| Formula | Symmetry | Method | Density of states at the Fermi energy including spin-orbit interaction [per eV per atom] |
|---|---|---|---|
| InNiRhZn | F4̄3m | ML-DFT (r2SCAN) | 0.552 |
| Y2IrPt3Ga4 | P-4m2 | ML-DFT (r2SCAN) | 0.523 |